Estimates, from a fitted model

ML-estimated thermal conductivity κ [W/(m K)]:
Li2SiAs2 is 5.2
GaInMgTe4 is 1.52
K0.7Rb0.3AuSe2O8 is 2.02
SiGeO4 is 8.1
Cu3NbS3.83Se0.17 is 3.56
SiNiO3 is 7.1
Fe2GeO4F2 is 5.5
Tb2H2C is 4.46
Mg3GaSb3 is 2.25
orthorhombic CsGdMgSe3 (Cmcm, No. 63) is 0.91
BeGeAs2 is 37.1
orthorhombic LaHO2 (Pmn21, No. 31) is 3.75
Te0.03PbSe0.97 is 1.54
Ta3RhS6 is 4.03
Br3Cs3I6In2 is 0.311
Hf6SrGeN10 is 3.98